Machine-learning estimates for known or invented materials (not calculations).

Calculations on a vacant oxygen site in Tc(SO3)2 (#11) with ML-DD-RSH-CAM (remark: further charges may be stable) yield a donor level (+/0) above E_v of 1.95 eV. With an ML model of a learned potential, we obtain for non-crystalline silicon magnesium yttrium tantalum oxide (Mg/(Si+Mg+Y+Ta) = 0.3, Y/(Si+Mg+Y+Ta) = 0.23, Ta/(Si+Mg+Y+Ta) = 0.1) a volumetric mass density of 4.02 g/cm³. With ML-r²SCAN+rVV10, we obtain for MgMnVS4 (Imm2) a shear modulus μ of 23.9 GPa. Calculations on NiAl in contact with Si(110) with ML-r2SCAN yield an interfacial energy of 1.00 J m⁻². With ML-r2SCAN, we obtain for an amorphous SiO2/HfO2 stack with an oxide layer whose cations are 75% polonium and 25% cesium (remark: a learned potential made the glass; this method failed a lab check; the HfO2 is largely crystalline) a ΔV_T of -1.267 V. With ML-r2SCAN, we obtain for non-crystalline Al-Sc-O (cation ratio Al:Sc = 89:11) (remark: a learned potential made the glass) an estimated E_g including tail states of 4.18 eV. With ML-r²SCAN+rVV10, we obtain for Ca3SnSe4 (Pmm2) an effective mass of holes of 0.227 m0. With ML-r²SCAN+rVV10, we obtain for non-crystalline Hf-H-N-B (6 at.% H, 5 at.% N and 5 at.% B, balance Hf, ρ = 2.201 g/cm³) (remark: a learned potential made the glass) a formation energy E_f of -0.08 eV/atom. With ML-r2SCAN, we obtain for Zn2HfPC4 (#31) a shear modulus μ of 83 GPa. Calculations on amorphous Hf57Al31Mo12 oxide with ML-r²SCAN+rVV10 (remark: a learned potential made the glass) yield a formation energy E_f of -3.38 eV/atom. Calculations on Pd2CuMg (#225) with ML-r2SCAN yield an estimated energy gap of 0.00 eV. With ML-r2SCAN, we obtain for VNi2 in contact with Si(111), with interfacial B an interfacial energy of -0.20 J m⁻².